Machine-learning estimates, not calculations

estimated r2SCAN+rVV10 run on cubic LaPb3(111)/tetragonal LaOF(101) junction (remark: this method failed a lab check: work of separation) finished: ideal work of separation = 0.8 J/m^2
estimated r2SCAN+rVV10 run on cubic ZrC(100)/trirutile ZnSb2O6(100) junction (remark: this method failed a lab check: work of separation) finished: ideal work of separation = 2.2 J/m^2
estimated r2SCAN+rVV10 run on TiSi2(010) (Fddd)/Mn5Si3-type Ti5Si3(0001) junction finished: ideal work of separation = 3.7 J/m^2
estimated r2SCAN+rVV10 run on orthorhombic GeS(001)/B3 AlSb(110) junction finished: ideal work of separation = 0.4 J/m^2
estimated r2SCAN+rVV10 run on hexagonal Nb3S4(11-20)/InSe(0001) (P63/mmc) junction (remark: this method failed a lab check: work of separation) finished: ideal work of separation = 0.2 J/m^2
estimated r2SCAN+rVV10 run on A15 W(110)/cubic Cs2TeCl6(110) junction (remark: this method failed a lab check: work of separation) finished: ideal work of separation = 2.1 J/m^2
estimated r2SCAN+rVV10 run on CuAu-type NbIr(100)/hexagonal ZrNi3(10-11) junction finished: ideal work of separation = 5 J/m^2
estimated r2SCAN+rVV10 run on cubic TiN(100)/rhombohedral TlBiS2(10-11) junction (remark: this method failed a lab check: work of separation) finished: ideal work of separation = 0.6 J/m^2
estimated r2SCAN+rVV10 run on orthorhombic Cu3Sn(001)/hexagonal Ti(10-10) junction finished: ideal work of separation = 3.3 J/m^2
estimated r2SCAN+rVV10 run on cubic ZrC(100)/TiSi2(111) (Fddd) junction finished: ideal work of separation = 2.4 J/m^2
estimated r2SCAN+rVV10 run on WC-type ZrTe(11-20)/B2 NdZn(100) junction finished: ideal work of separation = 1.9 J/m^2
estimated r2SCAN+rVV10 run on orthorhombic Ta5B6(010)/ε-GaSe(0001) junction (remark: this method failed a lab check: work of separation) finished: ideal work of separation = 0.5 J/m^2
estimated r2SCAN+rVV10 run on hexagonal Mg(0001)/cubic LaRu2(111) junction finished: ideal work of separation = 1.8 J/m^2
estimated r2SCAN+rVV10 run on tetragonal Ta2B(211)/C49 ZrSi2(001) junction finished: ideal work of separation = 3.9 J/m^2
estimated r2SCAN+rVV10 run on Sb(0001) on top of Ca-terminated orthorhombic perovskite-type CaTiO3(010) (remark: this method failed a lab check: a work of adhesion's change between two substrates) finished: ideal work of separation = 0.4 J/m^2
estimated r2SCAN+rVV10 run on tetragonal BaNb7O9(001)/tetragonal V3B2(100) junction finished: ideal work of separation = 2.9 J/m^2